Estimates, from a fitted model

For each compound: ML-estimated longitudinal sound velocity [km/s]; ML-estimated melting temperature [kelvin]; ML-estimated thermal conductivity κ [W/(m K)]; ML-estimated highest optical mode frequency [cm⁻¹]
FeBr3O9, 3.8 577 2.47 890
GaAs0.6Sb0.4, 4.7 1146 12.3 261
N5H5OS, 3.7 335 1.41 3451